ML-r²SCAN+rVV10 shifted to the HSE06 gap gives InTeCl (No. 58) an index of refraction for c-polarized light (589 nm) of 2.80. ML-r²SCAN+rVV10 shifted to the HSE06 gap predicts that HfCdBa2Se5 (No. 36) has an index of refraction for c-polarized light (589 nm) of 2.84. ML-r²SCAN+U shifted to the HSE06 gap gives PdCdSr2O5 (No. 36) an index of refraction for c-polarized light (589 nm) of 2.43. ML-r²SCAN shifted to the HSE06 gap predicts that PbAgIrF6 (P-31c) has an index of refraction for c-polarized light (589 nm) of 1.75. ML-r²SCAN+U shifted to the HSE06 gap predicts that CaMnMoHO6 (Cc) has an index of refraction for c-polarized light (589 nm) of 2.13. ML-r²SCAN shifted to the HSE06 gap gives TcBaO4 (No. 88) an index of refraction for c-polarized light (589 nm) of 2.02. ML-r²SCAN shifted to the HSE06 gap predicts that Li5NbO5 (C2/c) has an index of refraction for c-polarized light (589 nm) of 1.84. ML-r²SCAN shifted to the HSE06 gap predicts that UOF (No. 63) has an index of refraction for c-polarized light (589 nm) of 2.45. ML-r²SCAN+rVV10 shifted to the HSE06 gap predicts that CdAlSbTe (Pca21) has an index of refraction for c-polarized light (589 nm) of 3.45. ML-r²SCAN+U+rVV10 shifted to the HSE06 gap gives Fe2LiRbBr8 (No. 147) an index of refraction for c-polarized light (589 nm) of 2.07. ML-r²SCAN shifted to the HSE06 gap gives CsBiO5S (No. 2) an index of refraction for c-polarized light (589 nm) of 1.80. ML-r²SCAN+U shifted to the HSE06 gap gives MnCoTaO6 (P42nm) an index of refraction for c-polarized light (589 nm) of 2.73.